Estimated by a model fitted to DFT

estimated r²SCAN+rVV10 run on P6/mmm YB2(10-11) on Pnnm Ti2Se(110) finished: work per unit area to separate the interface into two free surfaces = 2.88 J/m^2
estimated r²SCAN+rVV10 run on ScAs(100)/TiTe2(0001) interface finished: work per unit area to separate the interface into two free surfaces = 0.43 J/m^2
estimated r²SCAN+rVV10 run on MgCu2(111)/SmRh(111) interface finished: work per unit area to separate the interface into two free surfaces = 3.36 J/m^2
estimated r²SCAN+rVV10 run on P63/mmc Pt2Si3(10-10) on Fm-3m PaAs(100) finished: work per unit area to separate the interface into two free surfaces = 1.9 J/m^2
estimated r²SCAN+rVV10 run on P6/mmm YCu5(11-21) on P-6m2 WC(10-10) finished: work per unit area to separate the interface into two free surfaces = 3.89 J/m^2
estimated r²SCAN+rVV10 run on LaMg(110)/tetragonal PbTiO3(100) interface (remark: this method failed a lab check: work of separation) finished: work per unit area to separate the interface into two free surfaces = 2.36 J/m^2
estimated r²SCAN+rVV10 run on CuSe2(010)/Al(111) interface finished: work per unit area to separate the interface into two free surfaces = 1.34 J/m^2
estimated r²SCAN+rVV10 run on LaNi2(100)/rhombohedral MoS2(0001) interface (remark: this method failed a lab check: work of separation) finished: work per unit area to separate the interface into two free surfaces = 1.37 J/m^2
estimated r²SCAN+rVV10 run on Fm-3m Al(111) on Fddd Ag2SO4(001) (remark: this method failed a lab check: work of separation) finished: work per unit area to separate the interface into two free surfaces = 1.59 J/m^2
estimated r²SCAN+rVV10 run on Au(100)/CuAu(101) interface finished: work per unit area to separate the interface into two free surfaces = 2.6 J/m^2
estimated r²SCAN+rVV10 run on F-43m GaN(110) on Pnma GdScO3(100) finished: work per unit area to separate the interface into two free surfaces = 2.01 J/m^2
estimated r²SCAN+rVV10 run on Rh(001) on NbSi2(0001) (C40 structure) (remark: this method has passed no lab check, and failed one on pairs that react) finished: reversible work per unit area to separate the interface into two free surfaces = 5.28 J/m^2
estimated r²SCAN+rVV10 run on Pm-3m YZn(100) on R-3m Sb2Te2Se(0001) (remark: this method failed a lab check: work of separation) finished: work per unit area to separate the interface into two free surfaces = 2.44 J/m^2
estimated r²SCAN+rVV10 run on RbTmS2(10-14)/GeSe(100) interface finished: work per unit area to separate the interface into two free surfaces = 0.6 J/m^2
estimated r²SCAN+rVV10 run on CoPt(001)/SnTe(100) interface (remark: this method failed a lab check: work of separation) finished: work per unit area to separate the interface into two free surfaces = 2.5 J/m^2
estimated r²SCAN+rVV10 run on I4mm Pb2ZrTiO6(100) [perovskite (110)] on R3m BaTiO3(11-20) finished: work per unit area to separate the interface into two free surfaces = 2.79 J/m^2
estimated r²SCAN+rVV10 run on BeSiN2(010)/Ca3BiN(100) interface finished: work per unit area to separate the interface into two free surfaces = 2.09 J/m^2
estimated r²SCAN+rVV10 run on LaCuO3(11-20)/YbSi2(10-11) interface finished: work per unit area to separate the interface into two free surfaces = 3.84 J/m^2
estimated r²SCAN+rVV10 run on CuSe2(010)/V3B4(001) interface finished: work per unit area to separate the interface into two free surfaces = 3.17 J/m^2
estimated r²SCAN+rVV10 run on Al(111)/Li2AgSb(110) interface (remark: this method failed a lab check: work of separation) finished: work per unit area to separate the interface into two free surfaces = 1.07 J/m^2
estimated r²SCAN+rVV10 run on P-6m2 ZrTe(11-20) on P42/mnm RuO2(110) finished: work per unit area to separate the interface into two free surfaces = 3.77 J/m^2
estimated r²SCAN+rVV10 run on Mo3Ge(100)/Zr9S2(001) interface finished: work per unit area to separate the interface into two free surfaces = 4.47 J/m^2
estimated r²SCAN+rVV10 run on Co2Si-type Ni2Si(100)–Cu(111) interface (remark: this method has passed no lab check, and failed one on pairs that react) finished: reversible work per unit area to separate the interface into two free surfaces = 3.12 J/m^2
estimated r²SCAN+rVV10 run on Ti3InN(100)/RbAu(110) interface (remark: this method failed a lab check: work of separation) finished: work per unit area to separate the interface into two free surfaces = 1.23 J/m^2
estimated r²SCAN+rVV10 run on Fm-3m GeTe(110) on Fmmm Rb2P3(111) finished: work per unit area to separate the interface into two free surfaces = 0.49 J/m^2
estimated r²SCAN+rVV10 run on Ga(010) on Mo-ended SrMoO3(001) (cubic perovskite structure) (remark: this method has passed no lab check, and failed one on pairs that react) finished: reversible work per unit area to separate the interface into two free surfaces = 1.5 J/m^2
estimated r²SCAN+rVV10 run on PtGe2(110)/Pb(111) interface finished: work per unit area to separate the interface into two free surfaces = 1.13 J/m^2
estimated r²SCAN+rVV10 run on TaAs2(10-1)/TaO2(100) interface finished: work per unit area to separate the interface into two free surfaces = 0.66 J/m^2
estimated r²SCAN+rVV10 run on YSi(010)/YbIn(110) interface finished: work per unit area to separate the interface into two free surfaces = 1.75 J/m^2
estimated r²SCAN+rVV10 run on P4/nmm TaMoN(001) on I4/m Ba2CaWO6(110) (remark: this method failed a lab check: work of separation) finished: work per unit area to separate the interface into two free surfaces = 1.98 J/m^2
estimated r²SCAN+rVV10 run on P63/mmc AgAlO2(10-10) on Cmc21 SrBi2Ta2O9(110) finished: work per unit area to separate the interface into two free surfaces = 0.93 J/m^2
estimated r²SCAN+rVV10 run on WSi2(110)/KHoS2(10-14) interface (remark: this method failed a lab check: work of separation) finished: work per unit area to separate the interface into two free surfaces = 1.14 J/m^2